Im-3m V(100) on Pnma TlF3(010) by ML-r²SCAN+rVV10 with HSE06 band edges (remark: this method failed a lab check) -> electron Schottky barrier -0.66 eV
amorphous MgO-doped Ga₂O₃ (21.4 mol% MgO) by ML-DFT-r2SCAN (remark: a learned potential made the glass) -> ε_s 11.0
PbBeBi (0001) (space group P6₃mc) by ML-r²SCAN+rVV10 -> surface energy 0.41 J m⁻²
GdScCl₆ (101̄) (space group C2) by ML-r²SCAN+rVV10 -> surface energy 0.20 J m⁻²